Values estimated by a neural network for known or invented materials (not simulated directly)

ML-r2SCAN with HSE06 band edges run on SrBa₄O₅ in I4/m, Li replacing Sr, defect formation energy minimized over growth conditions (remark: further charges may be stable) finished: formation energy with the Fermi level at midgap = 0.4 eV
ML-r2SCAN+rVV10 with HSE06 band edges run on ZnCaS₂ in I4̄2d, Ca interstitial, defect formation energy minimized over growth conditions (remark: further charges may be stable) finished: formation energy with the Fermi level at midgap = 1.9 eV
ML-r2SCAN+rVV10 with HSE06 band edges run on Al₂Si₄O₁₁ in P1̄, N replacing O, defect formation energy minimized over growth conditions (remark: further charges may be stable) finished: formation energy with the Fermi level at midgap = 1.6 eV
ML-r2SCAN with HSE06 band edges run on ceria in P2₁/c, Cu at an interstitial site, defect formation energy minimized over growth conditions (remark: further charges may be stable) finished: formation energy with the Fermi level at midgap = 1.6 eV
ML-r2SCAN with HSE06 band edges run on orthorhombic cadmium diphosphide, H at an interstitial site, defect formation energy minimized over growth conditions (remark: further charges may be stable) finished: formation energy with the Fermi level at midgap = 1.6 eV
ML-r2SCAN with HSE06 band edges run on GaBaF₅ in P2₁2₁2₁, In replacing Ga, defect formation energy minimized over growth conditions (remark: further charges may be stable) finished: formation energy with the Fermi level at midgap = 0.1 eV
ML-r2SCAN with HSE06 band edges run on olivine-type Ca₂GeS₄, S antisite on the Ge site, defect formation energy minimized over growth conditions (remark: further charges may be stable) finished: formation energy with the Fermi level at midgap = 2.2 eV
ML-r2SCAN+rVV10 with HSE06 band edges run on Sr₃As₄ in Fdd2, Ge replacing As, defect formation energy minimized over growth conditions (remark: further charges may be stable) finished: formation energy with the Fermi level at midgap = 1.0 eV
ML-r2SCAN+rVV10 with HSE06 band edges run on Cd₂Mg₆SeS₇ in P3m1, vacancy on the S sublattice, defect formation energy minimized over growth conditions (remark: further charges may be stable) finished: formation energy with the Fermi level at midgap = 1.6 eV
ML-r2SCAN with HSE06 band edges run on calcium carbonate in R3̄c, H at an interstitial site, defect formation energy minimized over growth conditions (remark: further charges may be stable) finished: formation energy with the Fermi level at midgap = 2.0 eV
ML-r2SCAN with HSE06 band edges run on FeH₁₈CSe₉N₉ in P1̄, C antisite on the H site, defect formation energy minimized over growth conditions (remark: further charges may be stable) finished: formation energy with the Fermi level at midgap = 1.7 eV
ML-r2SCAN with HSE06 band edges run on AlGa₃As₄ in P4̄3m, Mn replacing Ga, defect formation energy minimized over growth conditions (remark: further charges may be stable) finished: formation energy with the Fermi level at midgap = 0.4 eV